Properties predicted by machine learning for materials that may not exist.

Formula & Functional & Remark & Result \\
\hline
Al$_{0.0625}$Ga$_{0.9375}$As$_{0.9375}$Sb$_{0.0625}$/SiGe (78.125% Ge) heterostructure, coherently strained to (110)-oriented Ge & ML-HSE06+SOC & this method failed a lab check & conduction band offset (Si$_{0.21875}$Ge$_{0.78125}$ relative to Al$_{0.0625}$Ga$_{0.9375}$As$_{0.9375}$Sb$_{0.0625}$) -0.03 eV \\
ZnS0.6875Te0.3125/Si0.96875Ge0.03125 on Si(110) & ML-HSE06+SOC & this method failed a lab check & conduction band offset (Si$_{0.96875}$Ge$_{0.03125}$ relative to ZnS$_{0.6875}$Te$_{0.3125}$) -0.28 eV \\
AlGaN (12.5% Al)/In$_{0.1875}$Al$_{0.3125}$Ga$_{0.5}$N heterostructure, coherently strained to (10$\bar{1}$0)-oriented GaN & ML-HSE06+SOC & this method failed a lab check & conduction band offset (In$_{0.1875}$Al$_{0.3125}$Ga$_{0.5}$N relative to Al$_{0.125}$Ga$_{0.875}$N) -0.28 eV \\
InAlAs (62.5% In)/InAlAs (50% In) heterostructure, coherently strained to (001)-oriented InAs$_{0.5}$P$_{0.5}$ & ML-HSE06+SOC & this method failed a lab check & conduction band offset (In$_{0.5}$Al$_{0.5}$As relative to In$_{0.625}$Al$_{0.375}$As) 0.16 eV \\
In0.4375Al0.5625Sb/CdSe on ZnS0.5Te0.5(001) & ML-HSE06+SOC & this method failed a lab check & conduction band offset (CdSe relative to In$_{0.4375}$Al$_{0.5625}$Sb) -0.80 eV \\
Al0.25Ga0.75As/GaP on Si0.25Ge0.75(001) & ML-HSE06+SOC & this method failed a lab check & conduction band offset (GaP relative to Al$_{0.25}$Ga$_{0.75}$As) -0.18 eV \\
AlGaSb (50% Al)/InGaAs (50% In) heterostructure, coherently strained to (001)-oriented Zn$_{0.125}$Cd$_{0.875}$Se & ML-HSE06+SOC & this method failed a lab check & conduction band offset (In$_{0.5}$Ga$_{0.5}$As relative to Al$_{0.5}$Ga$_{0.5}$Sb) -1.14 eV \\
ZnSTe (37.5% Te)/Hg$_{0.5625}$Zn$_{0.3125}$Cd$_{0.125}$S heterostructure, coherently strained to (001)-oriented In$_{0.125}$Al$_{0.875}$As & ML-HSE06+SOC & this method failed a lab check & conduction band offset (Hg$_{0.5625}$Zn$_{0.3125}$Cd$_{0.125}$S relative to ZnS$_{0.625}$Te$_{0.375}$) -1.36 eV \\
InSb/In$_{0.625}$Al$_{0.375}$As$_{0.125}$Sb$_{0.875}$ heterostructure, coherently strained to (001)-oriented In$_{0.5}$Ga$_{0.5}$Sb & ML-HSE06+SOC & this method failed a lab check & conduction band offset (In$_{0.625}$Al$_{0.375}$As$_{0.125}$Sb$_{0.875}$ relative to InSb) 0.25 eV \\
InGaAs (62.5% In)/In$_{0.75}$Al$_{0.25}$As$_{0.5}$P$_{0.5}$ heterostructure, coherently strained to (110)-oriented InAs$_{0.4375}$P$_{0.5625}$ & ML-HSE06+SOC & this method failed a lab check & conduction band offset (In$_{0.75}$Al$_{0.25}$As$_{0.5}$P$_{0.5}$ relative to In$_{0.625}$Ga$_{0.375}$As) 0.43 eV \\
Si0.4375Ge0.4375Sn0.125/Si0.625Ge0.375 on Si0.75Ge0.25(110) & ML-HSE06+SOC & this method failed a lab check & conduction band offset (Si$_{0.625}$Ge$_{0.375}$ relative to Si$_{0.4375}$Ge$_{0.4375}$Sn$_{0.125}$) 0.19 eV \\
InAs/CdMgSe (68.75% Cd) heterostructure, coherently strained to (001)-oriented In$_{0.75}$Al$_{0.25}$P & ML-HSE06+SOC & this method failed a lab check & conduction band offset (Cd$_{0.6875}$Mg$_{0.3125}$Se relative to InAs) 0.41 eV \\
In$_{0.6875}$Ga$_{0.3125}$As$_{0.75}$P$_{0.25}$/In$_{0.25}$Al$_{0.75}$As$_{0.625}$Sb$_{0.375}$ heterostructure, coherently strained to (001)-oriented InP & ML-HSE06+SOC & this method failed a lab check & conduction band offset (In$_{0.25}$Al$_{0.75}$As$_{0.625}$Sb$_{0.375}$ relative to In$_{0.6875}$Ga$_{0.3125}$As$_{0.75}$P$_{0.25}$) 0.96 eV \\
In0.3125Ga0.6875As0.375P0.625/AlAs0.3125P0.6875 on GaAs(001) & ML-HSE06+SOC & this method failed a lab check & conduction band offset (AlAs$_{0.3125}$P$_{0.6875}$ relative to In$_{0.3125}$Ga$_{0.6875}$As$_{0.375}$P$_{0.625}$) -0.25 eV \\
Al$_{0.1875}$Ga$_{0.8125}$As$_{0.25}$Sb$_{0.75}$/InAs heterostructure, coherently strained to (001)-oriented GaAs & ML-HSE06+SOC & this method failed a lab check & conduction band offset (InAs relative to Al$_{0.1875}$Ga$_{0.8125}$As$_{0.25}$Sb$_{0.75}$) -0.82 eV \\
HgCdSe (43.75% Hg)/InAs heterostructure, coherently strained to (001)-oriented GaAs & ML-HSE06+SOC & this method failed a lab check & conduction band offset (InAs relative to Hg$_{0.4375}$Cd$_{0.5625}$Se) 0.39 eV \\